Machine-learning estimates, not calculations

We ran surrogate r2SCAN+rVV10 on cubic PtSn2(111) grown on cubic ThTe(110) and found that its separation work is 1.6 J m⁻².
We ran surrogate r2SCAN+rVV10 on orthorhombic PtGe2(010) grown on cubic Pt(110) and found that its separation work is 3.5 J m⁻².
We ran surrogate r2SCAN+rVV10 on Nb2C(01−12) covered by Fe(110) (remark: this method has passed no lab check, and failed one on pairs that react) and found that its ideal work of separation (W_sep) is 3.7 J m⁻².
When Pm-3m NdHg(100) on R-3c LaCuO3(10-14) is calculated with surrogate r2SCAN+rVV10, the separation work is 5.4 J m⁻².
When Pm-3m TbHg(110) on Pnma BaCO3(101) is calculated with surrogate r2SCAN+rVV10 (remark: this method failed a lab check: work of separation), the separation work is 1 J m⁻².
We ran surrogate r2SCAN+rVV10 on tetragonal CuPN2(101) grown on hexagonal BaAgP(10-10) and found that its separation work is 1.9 J m⁻².
When P4/nmm InBi(001) on Pnma ZrGe(001) is calculated with surrogate r2SCAN+rVV10, the separation work is 1 J m⁻².
We ran surrogate r2SCAN+rVV10 on cubic Fe3Al(100) grown on cubic TiW(100) [bcc (100)] and found that its separation work is 4.6 J m⁻².